Rough figures, taken from calculations and perturbed at random

{"formula": "ferroelectric orthorhombic hafnia", "case": "complex of Sc at the Hf position and Sr at the Hf position", "xc": "approximate DFT-HSE06", "binding energy (positive if they attract) (Fermi level at mid-gap) [eV]": -0.28}
{"formula": "4H-SiC", "sg": "P63mc", "case": "vacancy of Si next to interstitial H", "xc": "approximate DFT-HSE06", "remark": "v_Si–H_i can rearrange into a lower defect; v_Si can rearrange into a lower defect", "binding energy (positive if they attract) (v_Si(0) + H_i(-1) → v_Si–H_i(-1)) [eV]": 4.3}